A fitted model's guesses for materials that may not exist (not calculations)

MgAl$_2$Zn$_2$Co$_4$Se$_{10}$ [I-4m2, No. 119] by ML-DFT (r2SCAN) => formation energy -0.73 eV/atom
Ni$_2$Rh [Fd-3m, No. 227] by ML-DFT (r2SCAN) => formation energy 0.04 eV/atom
Ba$_8$IrCu$_2$ [C2/m, No. 12] by ML-r2SCAN+rVV10 => formation energy -0.03 eV/atom
Sr2Al2Zn3Ga2 [Ima2] by ML-DFT (r2SCAN) => formation energy -0.34 eV/atom
InSO₄·4H₂O [Cmce] by ML-r2SCAN+rVV10 => formation energy -1.26 eV/atom
Hf$_8$Mg$_7$Ag$_3$Pt$_3$ [Pmma, No. 51] by ML-DFT (r2SCAN) => formation energy -0.41 eV/atom
NbV3Si2As6 [I-4m2] by ML-DFT (r2SCAN) => formation energy -0.43 eV/atom
Ca$_{12}$SiGe$_2$N$_{12}$ [P-1, No. 2] by ML-DFT (r2SCAN) => formation energy -1.08 eV/atom